Y5HfTl9Si3Pt4 in P-4m2 | ML-r²SCAN | universal anisotropy factor AU 0.31
Ir5Ni3Sc6Ca8Ba4 in I4/mmm | ML-r²SCAN | maximum plasma frequency 2.16 eV